Machine-learning estimates, not calculations

ML-r²SCAN+rVV10 run on I-42d ZnSnAs2(100) on I4/mmm Ba2PbO4(001) finished: work of separation = 1 J/m²
ML-r²SCAN+rVV10 run on PtAl(111)/BaZnOS(110) interface (remark: this method failed a lab check: work of separation) finished: work of separation = 1.8 J/m²
ML-r²SCAN+rVV10 run on Rh(111) deposited on Si-terminated Ti3SiC2(0001) (312 MAX structure) (remark: this method has passed no lab check, and failed one on pairs that react) finished: work of separation = 5.2 J/m²
ML-r²SCAN+rVV10 run on MoP(10-10)/tetragonal HfO2(001) interface (remark: this method failed a lab check: work of separation) finished: work of separation = 0.7 J/m²
ML-r²SCAN+rVV10 run on TbAs(100)/cubic CdS(100) interface (remark: this method failed a lab check: work of separation) finished: work of separation = 1 J/m²
ML-r²SCAN+rVV10 run on TaB(010)/Na2HgO2(110) interface (remark: this method failed a lab check: work of separation) finished: work of separation = 4 J/m²
ML-r²SCAN+rVV10 run on ScSb(100)/CsAuCl3(112) interface (remark: this method failed a lab check: work of separation) finished: work of separation = 1 J/m²
ML-r²SCAN+rVV10 run on Pm-3m Ni3Si(111) on Pnnm FeP2(001) (remark: this method failed a lab check: work of separation) finished: work of separation = 3.3 J/m²
ML-r²SCAN+rVV10 run on HfMo2(100)/NaF(100) interface (remark: this method failed a lab check: work of separation) finished: work of separation = 0.9 J/m²
ML-r²SCAN+rVV10 run on Ga(001)/orthorhombic CsPbBr3(010) interface (remark: this method failed a lab check: work of separation) finished: work of separation = 0.4 J/m²
ML-r²SCAN+rVV10 run on SiC(100) [F-43m]/RbO(001) interface finished: work of separation = 0.3 J/m²
ML-r²SCAN+rVV10 run on ScAl3(100)/NdHg(110) interface finished: work of separation = 2 J/m²
ML-r²SCAN+rVV10 run on SrTl(110)/Ta2C(0001) interface finished: work of separation = 2.4 J/m²
ML-r²SCAN+rVV10 run on CuAlSe2(110)/BeTe(110) interface finished: work of separation = 1.2 J/m²
ML-r²SCAN+rVV10 run on ε-GaSe(0001)/AgGaS2(110) interface finished: work of separation = 0.2 J/m²
ML-r²SCAN+rVV10 run on PdTe(10-10)/MgGeAs2(110) interface (remark: this method failed a lab check: work of separation) finished: work of separation = 0.9 J/m²
ML-r²SCAN+rVV10 run on YIr2(111)/PtTe2(0001) interface finished: work of separation = 2.1 J/m²
ML-r²SCAN+rVV10 run on Nb2GaC(0001)/Nb2AlC(0001) interface finished: work of separation = 5.9 J/m²
ML-r²SCAN+rVV10 run on Ni2Ge(100)/Hf5Ge3(0001) interface finished: work of separation = 3.9 J/m²
ML-r²SCAN+rVV10 run on Cr(110) deposited on Li3PO4(010) (lithiophosphate structure) (remark: this method failed a lab check: a work of adhesion's change between two substrates) finished: work of separation = 1 J/m²
ML-r²SCAN+rVV10 run on SrIn2O4(100)/Bi2O2Se(112) interface finished: work of separation = 1.5 J/m²
ML-r²SCAN+rVV10 run on RbH(110)/SrAs(10-10) interface finished: work of separation = 0.8 J/m²
ML-r²SCAN+rVV10 run on P6/mmm LaGa2(10-12) on Pmmn TaNi3(010) finished: work of separation = 3.7 J/m²
ML-r²SCAN+rVV10 run on BaZrO3(100)/KSmS2(10-14) interface finished: work of separation = 1.4 J/m²
ML-r²SCAN+rVV10 run on Bi2Se3(0001)/Y3TaO7(110) interface finished: work of separation = 0.5 J/m²
ML-r²SCAN+rVV10 run on Ag(111) deposited on SnO2-terminated BaSnO3(001) (cubic perovskite structure) (remark: this method failed a lab check: a work of adhesion's change between two substrates) finished: work of separation = 1.2 J/m²
ML-r²SCAN+rVV10 run on Cmcm BaPd(010) on F-43m BeSe(110) (remark: this method failed a lab check: work of separation) finished: work of separation = 0.6 J/m²
ML-r²SCAN+rVV10 run on SmRh(110)/NbIr(110) interface finished: work of separation = 3.8 J/m²
ML-r²SCAN+rVV10 run on Al(100)/In4Se3(010) interface (remark: this method failed a lab check: work of separation) finished: work of separation = 0.5 J/m²
ML-r²SCAN+rVV10 run on FeB(110)/Th2N2Te(103) interface (remark: this method failed a lab check: work of separation) finished: work of separation = 1.8 J/m²
ML-r²SCAN+rVV10 run on NbIr3(100)/NiB(111) interface finished: work of separation = 5 J/m²
ML-r²SCAN+rVV10 run on NiMnSb(110)/Pt2Si(100) interface finished: work of separation = 2.5 J/m²